Approximate values: calculated results with some random noise added.

The value we adopt for the approximate r²SCAN+rVV10 with HSE06 band edges conduction-band offset (PtSe$_{2}$ minus In$_{2}$Se$_{3}$-tet) of PtSe2 on In2Se3-tet is -0.1 eV.
Estimated grain boundary segregation free energy for Si-doped Ir at 550 K (approximate r2SCAN): about -1.0 eV.
The approximate HSE06 functional places the (3+/1+) level relative to the valence band maximum for the lanthanum–sulfur complex ($\mathrm{La_{Hf}}$–$\mathrm{S_{O}}$) in monoclinic hafnium oxide (P2$_{1}$/c) (remark: the host may rearrange around La_Hf–S_O(+3); a level of La_Hf–S_O may be missing) at about 1.7 eV.
Estimated change in the band offsets of AlN relative to GaN for Sc in place of Al or Ga at the interface of AlN on GaN(0001) (2.85×10¹⁴ per cm²) (approximate r2SCAN): about 0.0 eV.
